ML estimates (not first-principles results).

| compound | space group | theory | hole mass [m_e] |
|---|---|---|---|
| Na(H2)(SH) | Pmc21 | ML-r2SCAN+rVV10 | 2.03 |
| Ba32Te3Se21O8 | Pmm2 | ML-r2SCAN+rVV10 | 1.34 |